To the reader: each result here is what a machine-learned model estimates the named functional would give, not a calculation or measurement. Some random noise has been added.

Turning to gold (001) on sodium chloride (001) (rock salt type) with hydrogen impurities at 6.5e14 cm⁻² between them (remark: not checked against measurements), the surrogate r2SCAN meta-GGA interfacial work of separation (both surfaces relaxed, impurity retained by the one that binds it more strongly) amounts to 0.14 J m⁻².
At the surrogate r2SCAN meta-GGA level, the minimum segregation energy (interface minus semiconductor interior, at the most favourable site) for the gallium-on-Si substitution at the interface between scandium monosilicide and SiGe (001) (remark: an idealized interface) is -1.2 eV.
In this work, the work of separation (relaxed, with the impurity staying on whichever surface gives the lower energy) for platinum (111) on alumina (0001) (corundum structure) with boron at a coverage of 2/3 ML trapped beneath the film (remark: this method failed a lab check: a work of adhesion's change between two substrates) at the surrogate r²SCAN+rVV10 level is about 1.3 J m⁻².
The surrogate r2SCAN meta-GGA data give the relaxed work of separation (cost per unit area of detaching the film, with the impurity on the more favourable face) for an interface holding a sheet density of 1.1e15 silicon atoms per cm² between CuAu (101) and diniobium carbide (01$\bar{1}$1) (anti-CdI2 type) (remark: not checked against measurements) as 1.7 J m⁻².
